formula, symmetry, case, theory, remark, result
amorphous Na38Al32B19Zr11 oxide, -, -, ML-r²SCAN with HSE06's shift, a learned potential made the glass; this method failed a lab check, estimated Tauc bandgap E_g 5.6 eV
CaFeCuAs2, Pca21, -, ML-r²SCAN, -, plasma energy ħω_p 1.2 eV
Sc2VTe4, C2/m, -, ML-r²SCAN and HSE06, -, static dielectric constant ε_0 17
Ca3Cu8Sn4, P63mc, -, ML-r²SCAN, -, modulus of rigidity 38 GPa
ZnAl2SiN4, I-42m, (112) surface, ML-r²SCAN+rVV10, -, ionization potential 5.4 eV
V6NiSb, Pm-3, -, ML-r²SCAN, -, plasma energy ħω_p 2.3 eV
SrP2 (11-2) surface, P21/c, from the bulk band edges, ML-HSE06, -, ionization potential 3.9 eV
In2Ge, P-4m2, -, ML-r²SCAN, -, electron-phonon resistivity at 300 K 25 micro-ohm cm
"zirconium-iridium-silicon-phosphorus glass (72 at.% Zr, 8 at.% Ir, 3 at.% Si and 17 at.% P)", -, -, ML-r²SCAN, a learned potential made the glass; the modulus is about 15% above a fully relaxed glass's, Young's modulus (Y) 109 GPa
InTaN, Pmc21, -, ML-r²SCAN, -, estimated bandgap energy 0.0 eV
film of MnIr(110) on CaO(100), -, -, ML-r²SCAN+rVV10, this method failed a lab check, interface separation energy 1.2 J m⁻²
BaAu6Si2 (111) surface, P4/mmm, -, ML-RPBE, -, DFT-RPBE adsorption energy E_ads of H 0.0 eV